Estimated by a model fitted to DFT

| Compound | Symmetry | Case | Method | Result |
|---|---|---|---|---|
| 4H-SiC | - | As_Si-Se_Si pair | surrogate HSE06 | fixed-charge binding energy for As_Si(+1) + Se_Si(0) + e⁻ → As_Si–Se_Si(0) 0.32 eV |
| beta-Ga2O3 | C2/m | complex of substitutional Fe on the Ga site and Re at a site normally held by Ga at nearest-neighbour separation | ML-predicted HSE06 | binding energy evaluated at the host's own trapped hole's level -1.1 eV |